Rough figures, taken from calculations and perturbed at random

At the approximate DFT (r2SCAN) level, K$_\text{i}$ diffusion in BN (#216) (zinc-blende, q=+1) shows a migration barrier (in all three dimensions) of 1.71 eV.

At the approximate hybrid DFT (HSE06) level, Au$_\text{i}$ diffusion in O$_2$Sn (#136) (rutile, q=+3) shows a migration barrier (along [0 0 1]) of 0.89 eV.

According to approximate DFT (r2SCAN), Zn$_\text{i}$ diffusion in S$_2$W (#194) (bulk 2H, q=0) has a migration barrier (within the (0 0 1) plane) of 1.3 eV.

According to approximate hybrid DFT (HSE06), an indium–sulfur defect pair (InSi–SSi) in diamond cubic Si has a binding energy (positive if they attract) (In_Si(-1) + S_Si(+1) → In_Si–S_Si(0)) of 1.39 eV.

According to approximate hybrid DFT (HSE06), a fluorine–lanthanum defect pair (FO–LaAl) in sapphire (Al$_2$O$_3$) (remark: some electrons of F_O–La_Al(-2) may be the host's own) has a transition level above valence band (-1/-2) of 7.37 eV.

At the approximate hybrid DFT (HSE06) level, Al on Ge's site next to S on Ge's site in diamond-cubic Ge (Fd-3m) shows a transition level above valence band (0/-1) of 0.57 eV.

According to approximate hybrid DFT (HSE06), W$_\text{i}$ diffusion in AlAs (#216) (zinc-blende, q=0) (remark: At the highest saddle the closed shell isn't the lowest electronic state; If the spin changes on the way, to 2 unpaired electrons, the barrier in r2SCAN could be as low as 2.65 eV) has a migration barrier (in all three dimensions) of 2.35 eV.

According to approximate hybrid DFT (HSE06), a beryllium–gallium defect pair (Be$_\text{Ga}$–Ga$_\text{i}$) in β-Ga$_2$O$_3$ (#12) (remark: Be_Ga–Ga_i(+2) has rearranged away from the named sites) has a binding energy (positive if they attract) (Fermi level at mid-gap) of 2.88 eV.